ordered Zn$_{0.25}$Mg$_{0.75}$Te in P$\bar{4}$m2, #115, Co replacing Mg (Co$_{\mathrm{Mg}}$), under the most favorable growth conditions for the defect / ML-r2SCAN+rVV10 with HSE06 band edges (remark: further charges may be stable) / defect formation energy of the 0 charge state for E$_{F}$ at the valence band edge: 0.50 eV
MgAu2F8 in Pccm, Au on Mg's site, in the growth that favours it most / ML-r2SCAN with HSE06 band edges (remark: further charges may be stable) / defect formation energy of the 0 charge state for E$_{F}$ at the valence band edge: 0.36 eV
gallium phosphate (GaPO$_{4}$) in P3$_{1}$21, #152, F replacing O (F$_{\mathrm{O}}$), under the most favorable growth conditions for the defect / ML-r2SCAN with HSE06 band edges (remark: further charges may be stable) / defect formation energy of the 0 charge state for E$_{F}$ at the valence band edge: 2.16 eV
ScAlO3 in Pna21, interstitial Sc, in the growth that favours it most / ML-r2SCAN with HSE06 band edges (remark: further charges may be stable) / defect formation energy of the 0 charge state for E$_{F}$ at the valence band edge: 7.06 eV
tellurium (Te) in P3$_{1}$21, #152, substitutional N atom (N$_{\mathrm{Te}}$), under the most favorable growth conditions for the defect / ML-r2SCAN+rVV10 with HSE06 band edges (remark: further charges may be stable) / defect formation energy of the 0 charge state for E$_{F}$ at the valence band edge: 3.80 eV
cubic zirconium oxysulfide, interstitial H (H$_{\mathrm{i}}$), under the most favorable growth conditions for the defect / ML-r2SCAN with HSE06 band edges (remark: further charges may be stable) / defect formation energy of the 0 charge state for E$_{F}$ at the valence band edge: 2.98 eV
AgAlTeSe in P2$_{1}$, #4, Te antisite on the Se site (Te$_{\mathrm{Se}}$), under the most favorable growth conditions for the defect / ML-r2SCAN+rVV10 with HSE06 band edges (remark: further charges may be stable) / defect formation energy of the 0 charge state for E$_{F}$ at the valence band edge: -0.07 eV
K$_{2}$Ga$_{6}$PbSe$_{3}$O$_{18}$ in C2/c, #15, S replacing O (S$_{\mathrm{O}}$), under the most favorable growth conditions for the defect / ML-r2SCAN+rVV10 with HSE06 band edges (remark: further charges may be stable) / defect formation energy of the 0 charge state for E$_{F}$ at the valence band edge: 2.34 eV
ZnSc$_{2}$S$_{4}$ thiospinel, Li replacing Zn (Li$_{\mathrm{Zn}}$), under the most favorable growth conditions for the defect / ML-r2SCAN with HSE06 band edges (remark: further charges may be stable) / defect formation energy of the 0 charge state for E$_{F}$ at the valence band edge: 1.12 eV
Ba2VN3 in C2/c, Fe on V's site, in the growth that favours it most / ML-r2SCAN with HSE06 band edges (remark: further charges may be stable) / defect formation energy of the 0 charge state for E$_{F}$ at the valence band edge: 0.97 eV
Al$_{2}$Ge$_{2}$O$_{7}$ in C2/c, #15, Li replacing Ge (Li$_{\mathrm{Ge}}$), under the most favorable growth conditions for the defect / ML-r2SCAN with HSE06 band edges (remark: further charges may be stable) / defect formation energy of the 0 charge state for E$_{F}$ at the valence band edge: 4.98 eV
Sr$_{2}$CuGaO$_{3}$S in P4/nmm, #129, Au replacing Sr (Au$_{\mathrm{Sr}}$), under the most favorable growth conditions for the defect / ML-r2SCAN with HSE06 band edges (remark: further charges may be stable) / defect formation energy of the 0 charge state for E$_{F}$ at the valence band edge: 2.64 eV
MgIn$_{4}$As$_{4}$S in R3m, #160, Co replacing Mg (Co$_{\mathrm{Mg}}$), under the most favorable growth conditions for the defect / ML-r2SCAN+rVV10 with HSE06 band edges (remark: further charges may be stable) / defect formation energy of the 0 charge state for E$_{F}$ at the valence band edge: 1.03 eV
silver zinc phosphate (AgZnPO$_{4}$) in P2$_{1}$/c, #14, N replacing O (N$_{\mathrm{O}}$), under the most favorable growth conditions for the defect / ML-r2SCAN with HSE06 band edges (remark: further charges may be stable) / defect formation energy of the 0 charge state for E$_{F}$ at the valence band edge: 3.96 eV
Ga$_{2}$AlAs$_{3}$ in I$\bar{4}$m2, #119, As antisite on the Al site (As$_{\mathrm{Al}}$), under the most favorable growth conditions for the defect / ML-r2SCAN+rVV10 with HSE06 band edges (remark: further charges may be stable) / defect formation energy of the 0 charge state for E$_{F}$ at the valence band edge: 1.56 eV
ordered CdTe$_{0.25}$Se$_{0.75}$ in P$\bar{4}$3m, #215, Cl replacing Te (Cl$_{\mathrm{Te}}$), under the most favorable growth conditions for the defect / ML-r2SCAN+rVV10 with HSE06 band edges (remark: further charges may be stable) / defect formation energy of the 0 charge state for E$_{F}$ at the valence band edge: 0.60 eV